Surrogate-model predictions for materials that may not exist (not calculations).

With ML-r2SCAN, we obtain for tetragonal TeRh2PdSi (space group P4/mmm, no. 123) an ε2 at 633 nm of 22.
With ML-r2SCAN, we obtain for Sr3SbO4F (space group I4/mcm) a lattice contribution to the static dielectric constant of 12.
Calculations on orthorhombic YB2O4F (space group Pbca, no. 61) with ML-r2SCAN yield a combined IR intensity of all vibrational modes of 7022 km/mol.
Calculations on Rb2Li2PuSe4 (space group C2/m) with ML-r2SCAN+rVV10 yield an estimated band-gap energy (incl. SOC) of 0.6 eV.
With ML-r2SCAN, we obtain for rhombohedral In4Ga2Fe3Rh9 (space group R-3, no. 148) a visible light transmittance of a 10 nm film of 20 %.
Calculations on hexagonal IrCu6Sn (space group P-6m2, no. 187) with ML-r2SCAN yield a spectral reflectance R(λ) at 550 nm of 64 %.
With ML-r2SCAN, we obtain for Hf10Al2Pt6Rh (space group P-62m) an interband part of Im ε(ω) at a photon energy of 0.75 eV of 48.
Calculations on orthorhombic MgSn2Ni3 (space group Pmmm, no. 47) with ML-r2SCAN yield a spectral reflectance R(λ) at 650 nm of 56 %.
With ML-r2SCAN, we obtain for rhombohedral Ti3Al24Si2Mo9Ru2 (space group R3m, no. 160) an interband part of Im ε(ω) at a photon energy of 1.25 eV of 31.
Calculations on orthorhombic Ga7SiPd5Rh (space group Pbam, no. 55) with ML-r2SCAN yield a 66 component of the elastic stiffness tensor in Voigt notation of 56 GPa.
With ML-HSE06, we obtain for triclinic Bi2FeF12 (space group P-1, no. 2) an optical anisotropy Δn of 0.06.
With ML-HSE06+SOC, we obtain for AlAs0.1875P0.8125/In0.4375Ga0.5625P on AlP(001) an estimated band gap Eg of In0.4375Ga0.5625P of 1.9 eV.